Estimates, from a fitted model

Y2CdS4Ga3 (RT): ML-estimated Knoop hardness = 1.59 GPa
MnCo2 (RT): ML-estimated Knoop hardness = 4.26 GPa
ordered Ga0.5Al0.5Cu (RT): ML-estimated Knoop hardness = 4.55 GPa
CrS2 (Pa-3, cubic) (RT): ML-estimated Knoop hardness = 7.2 GPa